Surrogate-model predictions

- wurtzite AlN, Ca on Al's site next to P on Al's site: ML-estimated HSE06 (remark: shallow levels aren't counted) ε(-1/-3) referenced to the valence band edge 5.39 eV
- rutile TiO2 in P42/mnm, Mn on Ti's site next to interstitial H: ML-HSE06 (remark: shallow levels aren't counted) (+2/+1) level measured from the valence band maximum 0.81 eV
- monoclinic HfO2 in P21/c, K_Hf-Sr_Hf complex: ML-HSE06 (remark: shallow levels aren't counted) ε(0/-1) − E_V 1 eV
- CuAu-I ordered InGaAs2 in P-4m2, vacancy on the In sublattice with the V_In defect as its nearest neighbour, an ordered alloy: ML-HSE06 (remark: shallow levels aren't counted) transition level above valence band (-1/-2) 0.53 eV
- β-Si3N4, La at a site normally held by Si immediately neighbouring interstitial H: ML-HSE06 (remark: shallow levels aren't counted) (0/-2) level measured from the valence band maximum 4.23 eV
- 4H-SiC, O at a site normally held by C paired with a single Cl atom replacing Si at nearest-neighbour distance: ML-estimated HSE06 (remark: shallow levels aren't counted) thermodynamic 0/-1 level above the valence band 2.74 eV
- monoclinic ZrO2, first-neighbour pair formed by substitutional S on the O site and Nb at a site normally held by Zr: estimated HSE06 (remark: shallow levels aren't counted) position of the +3/+1 level above the VBM 1.73 eV
- sinoite (Si2N2O), first-neighbour pair formed by the Ca-on-Si substitution and Al substituting for Si: estimated HSE06 (remark: shallow levels aren't counted) 0/-1 thermodynamic level (from VBM) 1.42 eV